According to ML-r2SCAN, K5Pr4Si4O16F (space group I-4) has an electron density of states mass of 0.8 m_e. According to ML-r2SCAN, La3Al2In3 (space group Cmcm) has an interband ε2 (0.75 eV) of 37.